Machine-learning estimates, not calculations

polar orthorhombic HfO2, nearest-neighbor pair of a Cd_Hf substitution and C in place of one O atom by surrogate HSE06 -> fixed-charge binding energy for C_O(-2) + Cd_Hf(-2) → C_O–Cd_Hf(-4) -0.63 eV
hexagonal BN, Cu_B-O_N pair by ML-estimated HSE06 -> binding energy of the pair in charge state +1 1.76 eV
wurtzite AlN, nearest-neighbor pair of a Sr atom occupying an Al site and C substituting for N by estimated HSE06 -> fixed-charge binding energy (q = 0) 1.25 eV
corundum (Al2O3), I_O-Nb_Al complex by estimated HSE06 -> association energy for I_O(+2) + Nb_Al(+2) → I_O–Nb_Al(+4) -0.92 eV
silicon, vacancy on the silicon site paired with a Mn_i interstitial by ML-HSE06 -> neutral complex dissociation energy 3.11 eV
B4 ZnO, O monovacancy and Lu at a site normally held by Zn on neighbouring sites by ML-predicted HSE06 -> pair binding energy for a Fermi level at the conduction band's bottom -0.18 eV
4H-SiC, nearest-neighbor pair of Zn on the Si site and As on the Si site by ML-predicted HSE06 -> binding energy, neutral complex from neutral partners 3.24 eV
wurtzite GaN, first-neighbour pair formed by Cd at a site normally held by Ga and the K_Ga substitutional defect by ML-predicted HSE06 -> equilibrium binding energy at mid-gap -0.41 eV
zinc-blende InP, C atom occupying a P site paired with La at an In site by ML-HSE06 -> association energy for C_P(-1) + La_In(0) → C_P–La_In(-1) 0.15 eV
zinc-blende CdTe, single C atom replacing Te immediately neighbouring Si substituting for Cd by ML-HSE06 -> binding energy for C_Te(-2) + Si_Cd(+2) → C_Te–Si_Cd(0) 1.49 eV
crystalline InGaZnO4, with Ga and Zn ordered in rows, O at an interstitial site with the Re-on-Ga substitution as its nearest neighbour by ML-predicted HSE06 -> binding energy (attraction positive) for Re_Ga(+1) + O_i(-2) → Re_Ga–O_i(-1) 1.51 eV
β-Ga2O3 (C2/m), lithium interstitial beside phosphorus replacing a gallium atom by ML-estimated HSE06 -> binding energy (positive if they attract) (P_Ga(0) + Li_i(+1) → P_Ga–Li_i(+1)) 0.38 eV
Hf0.5Zr0.5O2 in hafnia's polar orthorhombic form, with Hf and Zr in alternate (001) planes, Hf interstitial as a nearest neighbour of the Be_i defect by surrogate HSE06 -> complex binding energy for total charge 0 1.04 eV
germanium, sulfur substituting for germanium paired with titanium on the germanium site by surrogate HSE06 -> binding energy with the Fermi level at the valence band's top 0.53 eV
low quartz (SiO2), Mg on the Si sublattice and substitutional Sc on the Si site on neighbouring sites by ML-estimated HSE06 -> reaction energy gain for Mg_Si(-2) + Sc_Si(-1) → Mg_Si–Sc_Si(-3) -1.95 eV
bixbyite In2O3 (Ia-3), vacancy left by a missing O atom adjacent to Na at a site normally held by In by surrogate HSE06 -> energy gain upon Na_In(-2) + v_O(+2) → Na_In–v_O(0) 2.06 eV